# Approximate values from a learned model for known or invented materials (not calculations)

* (100) CuCoLaGe2 surface (I-4m2): ML-r²SCAN surface energy γ 1.28 J/m^2
* a-(Al2O3)0.562(SiO2)0.438: ML-r²SCAN+rVV10 (remark: a learned potential made the glass) Young's modulus of elasticity 125 GPa
* Pb2Sn3Ni10O25 (P-3m1): ML-r²SCAN+U bulk elastic modulus 124 GPa
* amorphous Zr44Ti32Al16Nb8 oxide: ML-r²SCAN+rVV10 (remark: a learned potential made the glass) formation energy relative to the pure elements -3.42 eV atom⁻¹
* SrMg3W4O12 (P-1): ML-HSE06 static ε_r 17.1
* Ag6Sc5La (Immm): ML-r²SCAN bulk elastic modulus 79 GPa
* amorphous SiO2/HfO2 with an oxide layer of 50% V and 50% Mo: ML-r²SCAN (remark: a learned potential made the glass; this method failed a lab check; the HfO2 is largely crystalline) threshold-voltage change (ΔV_TH) -0.240 V
* (01-18) Nd4Se3 surface (R-3m): ML-r²SCAN work function Φ 2.62 eV